Formula; Space group; System; Theory; Remark; Result
In0.9375Ga0.0625As/In0.8125Al0.1875As on In0.0625Al0.9375As(001); -; -; ML-HSE06 + spin-orbit coupling; this method failed a lab check; valence band offset E_v(In0.9375Ga0.0625As) − E_v(In0.8125Al0.1875As) 0.1 eV
HMn(CrO4)2; C2/m; (31-1) surface, from the bulk band edges; ML-HSE06 hybrid DFT; -; E_vac − E_VBM 8.7 eV
PbSnO3/AgNbO3, strained to PrScO3 (001); -; -; an ML model of a dielectric-dependent hybrid + spin-orbit coupling; this method failed a lab check; valence band offset E_v(PbSnO3) − E_v(AgNbO3) -0.3 eV
Be3ScN3(0001); P-31m, no. 162; -; ML-r2SCAN meta-GGA; -; surface energy σ 1.1 J m-2
Cs5Al2Ga2Sb4P3; R-3; -; ML-HSE06 hybrid DFT; -; predicted bandgap 1.4 eV
amorphous 88.9SnO2·8.9In2O3·2.2Ga2O3; -; -; ML-r2SCAN+rVV10; a learned potential made the glass; mass density 6.6 g/cc
FrNaS; Pnma, no. 62; -; ML-r2SCAN+rVV10; -; electron effective mass 0.27 m_0
AgScHfS4; Imma, no. 74; V_Sc center; ML-r2SCAN with HSE06 band edges; further charges may be stable; (0/−) charge transition level above the VBM 0.4 eV
amorphous 44SnO2-34HfO2-22GeO2 (mol%); -; -; ML-r2SCAN+rVV10; a learned potential made the glass; mass density 7.0 g/cc
SrCdSi2P4; I-4, no. 82; -; ML-r2SCANh; -; predicted bandgap 1.6 eV
amorphous Si0.86Ta0.11Mg0.03O1.398N0.418; -; -; ML-HSE06 hybrid DFT; a learned potential made the glass; predicted electronic gap counting tail states 3.7 eV
Gd(IO3)3; P21/c; N on O's site; ML-DD-RSH-CAM; further charges may be stable; (0/−) charge transition level above the VBM 3.2 eV